# Output of a DFT surrogate for real and hypothetical materials

With ML-r²SCAN+rVV10, we obtain for RbBrCl(001) surface [No. 139] an ionization energy of 6.24 eV.